ML-r2SCAN+rVV10 predicts that NaO6ReSi [P2/c] has an electron band mass of 5 m_0.

ML-HSE predicts that the (10-10) facet of PtS2 [P3221] (from the bulk band edges) has an ionization energy of 6.3 eV.

ML-r2SCAN+rVV10 with HSE06 band edges gives C2/m ZnV2O6(001) on Pnma YFeO3(110) a barrier height for holes going from ZnV2O6 to YFeO3 of -0.5 eV.

ML-r2SCAN+rVV10 with HSE06 band edges gives monolayer PtS2 on AuIn2(111) (remark: this method failed a lab check) an electron Schottky barrier of 0.8 eV.